# Estimates from a network trained on simulations (not first-principles results)

Na5As4 (C2/m)
functional: ML-DFT (r2SCAN)
crystallographic density D_x: 3.22 g/cc

Sc2BaRh4Zn (P4/mmm)
functional: ML-DFT (r2SCAN)
Poisson's ratio: 0.337